Estimated by a model fitted to DFT

When the cubic NdZn(110)/orthorhombic GeAsSe(001) interface is calculated with surrogate r2SCAN+rVV10 (remark: this method failed a lab check: work of separation), the interfacial work of separation is 1.5 J/m^2.
When the cubic PrB6(111)/cubic Co2MnSn(100) interface is calculated with surrogate r2SCAN+rVV10, the interfacial work of separation is 3.24 J/m^2.
We ran surrogate r2SCAN+rVV10 on a CuZn(110)/LaGaO3(010) stack (remark: this method failed a lab check: a work of adhesion's change between two substrates) and found that its interfacial work of separation is 1.77 J/m^2.
When the tetragonal NbP(101)/cubic ThRh3(110) interface is calculated with surrogate r2SCAN+rVV10, the interfacial work of separation is 4.51 J/m^2.
When the tetragonal MoSi2(001)/cubic Fe(100) interface is calculated with surrogate r2SCAN+rVV10, the interfacial work of separation is 4.54 J/m^2.
When the monoclinic Ba2Bi2O5(10-1)/tetragonal BaSe3(101) interface is calculated with surrogate r2SCAN+rVV10, the interfacial work of separation is 0.57 J/m^2.
We ran surrogate r2SCAN+rVV10 on P6222 NbSi2(10-10) on Fm-3m CaF2(110) (remark: this method failed a lab check: work of separation) and found that its interfacial work of separation is 0.97 J/m^2.
We ran surrogate r2SCAN+rVV10 on Cmcm ScGe(010) on Fm-3m Ag(110) and found that its interfacial work of separation is 2.08 J/m^2.
We ran surrogate r2SCAN+rVV10 on Fm-3m Pt(111) on F-43m CdS(110) (remark: this method failed a lab check: work of separation) and found that its interfacial work of separation is 1.66 J/m^2.
We ran surrogate r2SCAN+rVV10 on P4/mmm TiAl(101) on I4/mcm TiSb2(112) and found that its interfacial work of separation is 2.54 J/m^2.
We ran surrogate r2SCAN+rVV10 on the hexagonal Pt2Si3(0001)/cubic LaSn3(111) interface and found that its interfacial work of separation is 2.09 J/m^2.
We ran surrogate r2SCAN+rVV10 on the cubic DyH2(110)/cubic FeRh(110) interface and found that its interfacial work of separation is 2.32 J/m^2.
We ran surrogate r2SCAN+rVV10 on P4/nmm ZrSiS(001) on P6/mmm YCu5(10-10) and found that its interfacial work of separation is 1.76 J/m^2.
When P63/mmc WS2(0001) on P63mc PbI2(0001) [4H polytype] is calculated with surrogate r2SCAN+rVV10, the interfacial work of separation is 0.21 J/m^2.
When the rhombohedral KYS2(0001)/orthorhombic RuSb2(101) interface is calculated with surrogate r2SCAN+rVV10, the interfacial work of separation is 0.33 J/m^2.
We ran surrogate r2SCAN+rVV10 on the cubic Ca(111)/tetragonal CoSn2(101) interface and found that its interfacial work of separation is 1.74 J/m^2.
We ran surrogate r2SCAN+rVV10 on the hexagonal LaGa2(0001)/tetragonal TiGa3(001) interface and found that its interfacial work of separation is 2.49 J/m^2.
When the orthorhombic GaO2H(100)/SiC(100) (F-43m) interface is calculated with surrogate r2SCAN+rVV10, the interfacial work of separation is 4.75 J/m^2.
We ran surrogate r2SCAN+rVV10 on the orthorhombic TiSi(001)/rhombohedral RbLuS2(10-14) interface (remark: this method failed a lab check: work of separation) and found that its interfacial work of separation is 0.72 J/m^2.
We ran surrogate r2SCAN+rVV10 on the cubic Pt(111)/trigonal Ni2In3(0001) interface and found that its interfacial work of separation is 3.22 J/m^2.
When an Al(111)/TiSi-terminated Ti5Si3(10−11) stack is calculated with surrogate r2SCAN+rVV10 (remark: this method has passed no lab check, and failed one on pairs that react), the interfacial work of separation is 2.5 J/m^2.
When the hexagonal Ti2AlC(0001)/hexagonal LaBr3(11-20) interface is calculated with surrogate r2SCAN+rVV10 (remark: this method failed a lab check: work of separation), the interfacial work of separation is 1.18 J/m^2.
When the monoclinic Pt5Se4(001)/cubic PrHg(110) interface is calculated with surrogate r2SCAN+rVV10, the interfacial work of separation is 2.25 J/m^2.
When the cubic BaSe(100)/orthorhombic Ca2SnO4(010) interface is calculated with surrogate r2SCAN+rVV10, the interfacial work of separation is 0.86 J/m^2.